Compound; Space group; Case; Theory; Remark; Result
LaV3Ag2MoO13; P-1; -; ML-DFT-r2SCAN; -; estimated band gap 2.12 eV
orthorhombic SbTe3W2; Pmn2_1; V_{Sb} (q = 0), in the antimony-rich limit; ML-DFT-r2SCAN; -; defect formation energy 1.96 eV
monoclinic CrMo2O6; Cc; -; ML-r²SCAN+U; -; bulk modulus 207 GPa
(0 0 1)-oriented orthorhombic Nb2Re2Ta surface; Cmcm; -; ML-DFT-r2SCAN; -; work function 4.51 eV
C22H22CoN4O6; P-1; -; ML-r²SCAN+rVV10; -; mean electron mass 7.8 m_e
monolayer h-BN on ZrSiSe; -; -; ML-r²SCAN+rVV10 with HSE06 band edges; this method failed a lab check; electron barrier 3.78 eV
(0 0 1)-oriented orthorhombic F4PrRb surface; Pnma; -; ML-r²SCAN+rVV10; -; surface energy 0.56 J/m2
orthorhombic Cl7IrSe; Fddd; -; ML-r²SCAN+rVV10; -; estimated band gap 1.32 eV